Estimates from a network trained on simulations for materials that may not exist (not first-principles results)

When Si0.75Ge0.25/Si0.5Ge0.46875Sn0.03125 on Si0.75Ge0.25(001) is calculated with ML-HSE06+SOC (remark: this method failed a lab check), the hole barrier from the first layer into the second is -0.33 eV.

We ran ML-HSE06+SOC on SiGe (Ge fraction 0.03125)/SiGe (Ge fraction 0.1875), coherently strained to (001)-oriented Ge (remark: this method failed a lab check) and found that its hole barrier from the first layer into the second is -0.07 eV.

We ran ML-HSE06+SOC on CdTe/HgMgTe (Hg fraction 0.5625), coherently strained to (001)-oriented Hg<sub>0.25</sub>Cd<sub>0.75</sub>Te (remark: this method failed a lab check) and found that its hole barrier from the first layer into the second is -0.02 eV.

When GaAsP (P fraction 0.4375)/AlP, coherently strained to (001)-oriented Al<sub>0.125</sub>Ga<sub>0.875</sub>P is calculated with ML-HSE06+SOC (remark: this method failed a lab check), the hole barrier from the first layer into the second is 1.06 eV.